Machine-learning estimates, not calculations

[estimated r2SCAN] SiC in F-43m, Sn interstitial with charge 0, 3C: hopping barrier for long-range diffusion = 2.25 eV
[ML-r2SCAN] hexagonal La2O3, As on interstitial sites carrying total charge +1: migration barrier = 0.97 eV
[estimated HSE06] θ-Al2O3, Co on interstitial sites carrying total charge +2: migration barrier = 0.46 eV
[ML-estimated HSE06] quartz-type GeO2, +3 state of interstitially diffusing Mn: long-range migration barrier = 0.39 eV
[surrogate HSE06] HfSiO4 in I41/amd, Nb interstitial in the +2 charge state, zircon-type: rate-limiting migration barrier = 0.55 eV
[estimated r2SCAN] AlAs, Au_int, q = +1, zinc-blende: diffusion barrier = 0.46 eV
[ML-estimated r2SCAN] BAs in F-43m, migration of interstitial Ba, zinc-blende, charge +2: migration barrier = 1.76 eV
[ML-predicted r2SCAN] In0.5Ga0.5As, with In and Ga in alternate (001) planes (the real alloy is mostly random), Y in interstitial configuration in the +3 charge state: energy barrier for diffusion (excluding formation) = 1.42 eV
[ML-estimated r2SCAN] monoclinic HfO2, diffusing Ti interstitials carrying total charge +1: migration barrier = 2.86 eV
[ML-predicted HSE06] ZnSe, vacancy-mediated Zr_Zn (V_Zn partner) in charge state 0, zinc-blende: energy barrier for diffusion (excluding formation) = 1.63 eV
[surrogate r2SCAN] β-Ga2O3, H in interstitial configuration, q = -1: kinetic barrier to long-range diffusion = 1 eV
[estimated r2SCAN] rutile SnO2, Fe on Sn moving with a neighbouring V_Sn, q = -5: energy barrier for diffusion (excluding formation) = 2.03 eV
[estimated r2SCAN] WSe2, -1 state of diffusing B interstitials, bulk 2H: long-range migration barrier = 1.24 eV
[surrogate r2SCAN] bixbyite In2O3, interstitial P in charge state -1: kinetic barrier to long-range diffusion = 1.69 eV
[ML-r2SCAN] GaP in F-43m, interstitial C atom carrying total charge -2, zinc-blende: hopping barrier for long-range diffusion = 1.11 eV
[surrogate HSE06] Si2N2O in Cmc21, Mn on interstitial sites in charge state +3, orthorhombic: diffusion barrier = 0.64 eV